Estimates, from a fitted model

Columns: ML-estimated band gap [electron volts]; ML-estimated linear thermal expansion coefficient [10⁻⁶/K]
NaSb(AsSe3)2: 1.4, 21.1
KY0.95Sb0.05S2: 3.6, 15.8
P4/nmm ZnBiS0.74Se0.26O: 1.4, 15.3
Zr0.96B0.04Se2: 1.1, 14.0
Na6Tl2AsS5Br3: 2.5, 30.8
Hg3PS4Cl: 2.6, 21.2
Pmn2_1 Cu2CdGeS0.7Se3.3: 1.5, 9.8
SrIr4In2Si4: 0.32, 8.1
K2Cd(TeO3)2: 4.0, 22.7
BaGd2Te5O14: 3.7, 14.3
RbNaY2Se4: 3.1, 17.0
CsGaAsS4: 2.8, 22.8
ZnAg2SnTe4: 0.78, 7.4
Tl2Pt(IO3)6: 2.3, 26.7
K0.06Cs0.94InSe6Sn2: 1.9, 15.7
Ru0.6Si0.4O2: 0.9, 5.9
Si2.94In0.06Ru2: 0.66, 8.1
La4.85Yb0.15Cu6.33S7O4: 2.0, 13.8
C2/c NaSmV4O12: 2.7, 7.6
Yb4Se3O7: 2.7, 10.5
P6_3mc Mg2TeO: 3.1, 12.4
VI3O: 0.9, 26.0
R-3m Br0.06Cl0.94: 3.0, 46.1
InSnSe3: 1.3, 12.5